Wherever a method is named below, the value is a machine-learned estimate of what it would give, not a calculation or measurement. Some random noise has been added.

The estimated DFT (r2SCAN) functional places the best-site segregation energy for interstitial Li placed at the a-HfO1.22N0.52-on-SiGe(100) interface (remark: an idealized interface; a learned potential made the glass) at -1.6 eV.
Modelling the S_Si substitutional defect placed at the Ni2Si-on-SiGe(110) interface (remark: an idealized interface) with estimated DFT (r2SCAN), one finds that the segregation energy (negative when the best interface site is more stable than a site inside the semiconductor) is -1.81 eV.
This section concerns an interstitial Hf atom placed at the RhSn (relaxed from COD 1538742)-on-Si(111) interface (remark: an idealized interface), whose energy of segregation (dopant at the optimal interface site minus dopant in the semiconductor) in estimated DFT (r2SCAN) is about -3.0 eV.
Evaluating the incremental binding energy (separate cluster and interstitial minus the combined complex, all neutral) for the vanadium interstitial bound to a cluster of three Ga substituted next to a vacancy in diamond cubic silicon with estimated hybrid DFT (HSE06) gives 2.26 eV.
According to estimated hybrid DFT (HSE06), the binding energy (positive if they attract) (between neutral defects) for a Cu–Ta defect pair (Cu_i–Ta_i) in monoclinic HfO2 (#14) equals 0.04 eV.
For the dopant segregation energy (positive if the dopant prefers the semiconductor interior to every interface site) for In substituting for Si at the interface that Si(100) forms with BaGe (remark: an idealized interface), the estimated DFT (r2SCAN) value is -1.6 eV.
Within the estimated hybrid DFT (HSE06) approximation, the association energy (energy released on pairing, with all species neutral) for MoS2 monolayer in which a vacancy on the S sublattice has captured the Ag adatom takes the value 2.4 eV.
The estimated r2SCAN+rVV10 functional places the work of separation for an overlayer of Bi(0001) on PtSi(111) (MnP type) with a sheet density of 9.8e14 Al atoms per cm² at the buried interface (remark: this method has passed no lab check, and failed one on pairs that react) at 1.31 J/m2.
The binding energy (positive if they attract) (between neutral defects) obtained with estimated hybrid DFT (HSE06) for the nitrogen-cobalt pair (N_i–Co_Ga) in indium gallium zinc oxide InGaZnO4 (P2/m, ordered alloy) is 2.31 eV.
The estimated hybrid DFT (HSE06) result for the pairing energy for neutral pair from neutral constituents (positive means attraction) of Sb on F's site next to interstitial Ag in CaF2 (Fm-3m) is 4.2 eV.
Density functional theory with estimated r2SCAN+rVV10 puts the relaxed work of separation (impurity left on the energetically preferred surface) for Ni(001) on ZrO2(101) (tetragonal zirconia structure) with 3.3 atoms of S per square nanometre between them (remark: this method failed a lab check: a work of adhesion's change between two substrates) at about 0.3 J/m2.
Result for NiAl(110) deposited over O at a coverage of 0.17 ML on Ta2C(01-11) (anti-CdI2 type) (remark: this method has passed no lab check, and failed one on pairs that react), estimated r2SCAN+rVV10 level, interfacial work of separation (both surfaces relaxed, impurity retained by the one that binds it more strongly): 2.04 J/m2.
Applied to one W atom in an interstitial position at the buried interface of ZrGe2-covered Ge(100) (remark: an idealized interface), estimated DFT (r2SCAN) gives the segregation energy (best interface site versus semiconductor bulk, negative values favour pile-up) as -4.08 eV.
Within estimated DFT (r2SCAN), the segregation energy (final minus initial energy as the dopant leaves the semiconductor interior for the best interface site) for Mo3Ge on Si(110) with interstitial Nb at the interface (remark: an idealized interface) comes to about -2.28 eV.
Using estimated hybrid DFT (HSE06), we find that the E_bind for neutral pair from neutral constituents (energy cost of separating the pair) for interstitial H next to interstitial Pd in zinc-blende SiGe (F-43m, an ordered alloy) is 1.40 eV.
